Properties predicted by machine learning for real and hypothetical materials.

When the (001) surface of Sr3AuHClF3 (space group Pmmn) is calculated with ML-r2SCAN meta-GGA, the ionisation energy is 4.30 eV. We ran ML-r2SCAN meta-GGA on the (010) surface plane of orthorhombic ScAl2BO6 (space group Pnma) and found that its ionisation energy is 7.21 eV. When the (10-1) surface plane of monoclinic YIn3S6 (space group P21/m) is calculated with ML-r²SCAN+rVV10, the ionisation energy is 6.27 eV. We ran ML-r2SCAN meta-GGA on the (102) surface of BeMnGa4Se8 (space group P-4) and found that its ionisation energy is 5.83 eV. When the (0001) surface of Li3TbTe3 (space group R-3) is calculated with ML-r²SCAN+rVV10 (remark: 4f levels left out), the ionisation energy is 4.74 eV. We ran ML-r2SCAN meta-GGA on the (12-1) surface plane of monoclinic RbYbBiUO7 (space group P21/m) and found that its ionisation energy is 5.48 eV. When the (001) surface plane of tetragonal PbPdCl4 (space group P-42m) is calculated with ML-r²SCAN+rVV10, the ionisation energy is 6.71 eV. When the (11-20) surface plane of rhombohedral Zn2TeSe (space group R3m) is calculated with ML-r²SCAN+rVV10, the ionisation energy is 5.55 eV. When the (010) surface plane of orthorhombic TlOCl (space group Fmm2) is calculated with ML-r2SCAN meta-GGA, the ionisation energy is 7.85 eV. When the (100) surface plane of monoclinic C6H16MgO8 (space group P21/c) is calculated with ML-r2SCAN meta-GGA, the ionisation energy is 5.92 eV. We ran ML-r2SCAN meta-GGA on the (0001) surface plane of rhombohedral AlGeSe3 (space group R-3) and found that its ionisation energy is 6.18 eV. When the (11-20) surface plane of rhombohedral Cu2Pb3I2 (space group R-3m) is calculated with ML-r²SCAN+rVV10, the ionisation energy is 4.45 eV.